Estimated by a model fitted to DFT

When Ag (111) in contact with rock salt-type CaO (001) is calculated with estimated r2SCAN+rVV10 (remark: this method failed a lab check: a work of adhesion's change between two substrates), the W_sep is 0.73 J m-2.